A fitted model's guesses for possibly hypothetical materials (not first-principles results):

When In6ZnSrAs8I4F18 in P-1 is calculated with ML-DFT (r2SCAN), the directionally averaged lattice thermal conductivity κ_l at 300 K for a monoisotopic composition (Peierls–Boltzmann equation, r2SCAN) is 0.89 W/(m K).
We ran ML-r2SCAN+rVV10 on NbBO4 in I-4 (remark: without LO-TO splitting) and found that its highest phonon wavenumber at q = 0 (without LO–TO splitting) is 1087 cm-1.
When ScSr2F7 in P21/c is calculated with ML-DFT (r2SCAN), the hole mass is 23.4 mₑ.
We ran ML-r2SCAN+rVV10 with HSE06 band edges on Pb(001) on WO3(010) (monoclinic tungsten trioxide structure) and found that its E_c − E_F at the interface is 0.08 eV.
When Mo2SeS3 in C2 (temperature: 300) is calculated with ML-r2SCAN+D4, the directionally averaged lattice thermal conductivity κ_l at 300 K for a monoisotopic composition (Peierls–Boltzmann equation, r2SCAN) is 48 W/(m K).
We ran ML-r2SCAN+U on MgPdF5 in P21/c and found that its bulk modulus K is 57 GPa.
We ran ML-hybrid DFT (HSE06) on a vanadium dopant on an Al site in Al2SiO5 in P-1 (remark: further charges may be stable) and found that its transition level ε(+/0) measured from the VBM is 2.20 eV.
When the (1 0 0) face of BaVO4 in C2/m is calculated with ML-DFT (r2SCAN), the valence band maximum below the vacuum level is 6.33 eV.
We ran ML-DFT (r2SCAN) on Al3W on a-HfO2, with 7 interfacial O atoms per nm² (remark: a learned potential made the glass; this method failed a lab check) and found that its effective work function is 3.55 eV.
We ran ML-DFT (r2SCAN) on an Au/InAlP2(001) Schottky junction and found that its energy per unit interface area is 0.41 J/m2.
We ran ML-DFT (r2SCAN) on the (1 2 0) face of Y3As in P42/n and found that its specific surface energy is 1.10 J/m2.
When amorphous C72H28 at 2.452 g/cm³ is calculated with ML-r2SCAN+rVV10 (remark: a learned potential made the glass), the Young's modulus E is 365 GPa.
When the (0 0 1) face of HgZn2O3 in I-4m2 is calculated with ML-r2SCAN+rVV10, the valence band maximum below the vacuum level is 5.77 eV.
We ran ML-DFT (r2SCAN) on a CrGe/Si(100) Schottky junction, with interfacial Li and found that its energy per unit interface area is 1.13 J/m2.
We ran ML-DFT (r2SCAN) on crystalline MoN on a-HfO2 (remark: a learned potential made the glass) and found that its unrelaxed work of separation is 2.33 J/m2.
When Ca4Zr6TaSnN9 in P4/mmm is calculated with ML-DFT (r2SCAN), the modulus of rigidity (G) is 97 GPa.